Estimated by a model fitted to DFT

Task: estimate the ML-estimated HSE06 result for a complex of Li in place of one Hf atom and Mo on the Hf site in ferroelectric orthorhombic HfO2 (remark: shallow levels aren't counted).
Answer: position of the +3/+2 level above the VBM 0.27 eV

Task: estimate the ML-predicted HSE06 result for a complex of an Y_Ga substitution and a H interstitial in wurtzite GaN (remark: shallow levels aren't counted).
Answer: position of the +1/-1 level above the VBM 2.83 eV

Q: What does ML-estimated HSE06 give for a complex of an interstitial O atom and the K interstitial at nearest-neighbour separation in 4H-SiC (remark: shallow levels aren't counted)?
A: The location of ε(+1/-1) above the valence band edge is 2.11 eV.

Q: What does ML-HSE06 give for the nearest-neighbour configuration of the Mg_Zn substitutional defect and substitutional Sr on the In site in crystalline InGaZnO4, with Ga and Zn ordered in rows (remark: shallow levels aren't counted)?
A: The location of ε(+1/0) above the valence band edge is 0.22 eV.

Q: What does ML-HSE06 give for interstitial Cl beside S in place of one C atom in diamond (remark: shallow levels aren't counted)?
A: The 0/-1 level, VBM-referenced is 4.29 eV.

Q: What does surrogate HSE06 give for interstitial Cl next to interstitial Mn in theta-Al2O3 (remark: shallow levels aren't counted)?
A: The transition level above valence band (+2/+1) is 2.61 eV.

Task: estimate the estimated HSE06 result for the Mg_Zn-C_i pair in wurtzite ZnO (P63mc).
Answer: binding energy (positive if they attract) (Fermi level at the valence band's top) 0.07 eV

Task: estimate the surrogate HSE06 result for K on the Ga sublattice adjacent to Sn substituting for Ga in β-Ga2O3 (C2/m).
Answer: binding energy (positive if they attract) (Fermi level at mid-gap) 0.78 eV

Task: estimate the surrogate HSE06 result for vanadium migration by the interstitial mechanism in ZrO2 (P42/nmc) (tetragonal, charge +3).
Answer: migration barrier 2.36 eV

Q: What does ML-HSE06 give for Te on the O sublattice with the Ni_i defect as its nearest neighbour in rutile SnO2 (P42/mnm) (remark: shallow levels aren't counted)?
A: The location of ε(+4/+2) above the valence band edge is 0.58 eV.

Q: What does ML-estimated r2SCAN give for the Sb interstitial in charge state -1 in zinc-blende BAs?
A: The activation energy for migration is 1.45 eV.

Q: What does ML-estimated HSE06 give for the nearest-neighbour configuration of the La_Zr substitutional defect and Mn occupying one Zr site in HfZrO4 (Pc) (an ordered alloy)?
A: The pair binding energy for a Fermi level at the host's own trapped hole's level is 0.1 eV.